Estimates only: a machine-learned model predicted what each named method would give, and no value below is a calculation or measurement. Some random noise has been added.

The interface segregation energy (referenced to the dopant inside the semiconductor, negative if the best interface site attracts it) for the Zr_i defect at the interface of Ga on Ge(001) (remark: an idealized interface), according to ML-predicted r2SCAN, is about -3.1 eV.
Within the ML-predicted r2SCAN approximation, the interfacial segregation energy for the Sb-on-Si substitution at the interface that Si(001) forms with Cr3Ga (remark: an idealized interface) takes the value -0.9 eV.
For an extra Hf atom between lattice sites in the interfacial region of Zr3Cu4Si2/Si(110) (remark: an idealized interface), ML-predicted r2SCAN gives the segregation energy per atom (most stable interface position minus a position inside the semiconductor) as -1.4 eV.
Result for a single Ru interstitial at the Si(001) face beneath a layer of TaC (remark: an idealized interface), ML-predicted r2SCAN level, interfacial segregation energy: -2.82 eV.
In this work, the relaxed separation energy per unit area for Sn(100) on Sc-ended ScB2(0001) (aluminium diboride structure) with Mg impurities at 1.2e15 cm⁻² where the two meet (remark: not checked against measurements) at the ML-predicted r2SCAN level is 1.39 J/m2.
Method: ML-predicted r2SCAN; property: relaxed separation energy per unit area; structure: La(111) in contact with rock salt-type TiN(001) across an interface containing 4.5 atoms/nm² of P (remark: not checked against measurements); value: about 0.8 J/m².
